A fitted model's guesses for real and hypothetical materials

## C₁₄H₁₁NO₃ [P2₁], at 300 K
ML-r²SCAN results
four phonon percent of heat carrying phonons scattering: 19

## AlGd₃O₆ [Cmc2₁]
ML-r2SCAN and HSE06 results
elastic constant (C44): 56 GPa

## Ba2ScPd4Sn3 [P-4m2]
ML-r²SCAN results
highest plasma frequency: 3.7 eV

## Sn₃WAs₆O₂₄ [R3]
ML-r²SCAN results
largest longitudinal d: 3 pC/N

## Si(100) grown on BaSrTi₂O₆(100) [perovskite (110)]
ML-r2SCAN+rVV10 results
shortest distance across: 1.7 Å

## Al₂PtIrLa [P4/nmm]
ML-r²SCAN results
elastic constant (C66): 46 GPa

## BaBrF (barium bromide fluoride) [P4/nmm], vacancy on the Br sublattice (V_Br)
ML-HSE06 results
remark: further charges may be stable
transition level below conduction band (+1/0): 1.4 eV

## Li2GeO3 [P-1]
ML-r2SCAN+U results
predicted gap slope with log volume: -2.2 eV